Read every value below as a machine-learned estimate of what the stated method would give, not as a calculation or measurement. Some random noise has been added.

The predicted segregation energy (energy change on moving the dopant from inside the semiconductor to its most stable interface site) for one Na atom in an interstitial position where zirconium monogermanide meets SiGe(100) (remark: an idealized interface), using ML-r2SCAN, is -1.81 eV.
Evaluating the work of separation for a film of copper(111) on gallium oxide (100) (β-gallia type) with 7.6 atoms of Si per square nanometre at the interface (remark: this method failed a lab check: a work of adhesion's change between two substrates) with ML-r2SCAN+rVV10 gives 0.7 J m-2.
System: the Cu-vacancy pair (Cu<sub>Ti</sub>–Va<sub>Ti</sub>) in anatase titanium dioxide; functional: ML-HSE06; binding energy (positive if they attract) (between neutral defects): about -0.6 eV.
Method: ML-r2SCAN; property: interfacial dopant segregation energy; structure: an interstitial W atom placed at the Ca5Ge3-on-SiGe(100) interface (remark: an idealized interface); value: -0.9 eV.
For the Sn_Ge–Nᵢ complex in Ge, the pairing energy (neutral pair from neutral constituents, positive = bound) expected from ML-HSE06 is about 0.3 eV.
Turning to the MoAl5/silicon(111) heterointerface hosting P on the Si sublattice (remark: an idealized interface), the ML-r2SCAN bulk-to-interface segregation energy amounts to -1.1 eV.
[ML-HSE06] The defect-pair binding energy (all species neutral, positive for attraction) for a single Co atom replacing Te as a nearest neighbour of an adsorbed O atom in monolayer molybdenum ditelluride is 2.16 eV.
